Estimated by a model fitted to DFT

compound, symmetry, case, theory, remark, result
4H-SiC, P6_3mc, Ge_Si-S_Si, ML-HSE06, shallow levels aren't counted, (+1/+2) level relative to the valence band maximum 1.93 eV
orthorhombic Si2N2O, Cmc2_1, In_Si-In_Si, surrogate HSE06, shallow levels aren't counted, (0/+1) level relative to the valence band maximum 0.21 eV
baddeleyite (ZrO2), -, Se_O-Y_Zr, estimated HSE06, shallow levels aren't counted, (-1/+1) level relative to the valence band maximum 1.94 eV
baddeleyite-type HfO2, -, W_Hf-Mn_i, ML-HSE06, shallow levels aren't counted, (-2/-1) level relative to the valence band maximum 5.01 eV